These calculated values have been blurred a little, so none is exact.

The value we adopt for the approximate r2SCAN+rVV10 with HSE06 band edges hole barrier from the film into the substrate of I-42m Zr3GeO8(101) on Pnna SnWO4(100) is -2.50 eV.
Applied to Te_Ge or Te_Si at the Si0.5Ge0.5/Ge(001) heterointerface (1.55·10¹⁴ at./cm²) (remark: the alloy is an ordered stand-in), approximate HSE06 hybrid DFT gives the interfacial segregation energy (Ge bulk reference) as about -0.1 eV.
The approximate HSE06 hybrid DFT number for the complex binding energy ((Al_Ga-F_i)^{••} from Al_Ga^{×} + F_i^{••}, isolated defects minus complex) of Al on Ga's site next to interstitial F in InGaZnO4 (P2/m, an ordered alloy) (remark: Al_Ga–F_i can rearrange into a lower defect; F_i can rearrange into a lower defect) is 0.04 eV.
The entry for a nitrogen substitutional on oxygen next to a magnesium substitutional on copper (N_O–Mg_Cu) in Cu2O (Pn-3m) (remark: Mg_Cu–N_O(0) has rearranged away from the named sites) records the approximate HSE06 hybrid DFT complex binding energy (neutral defects, isolated defects minus complex) as 1.6 eV.
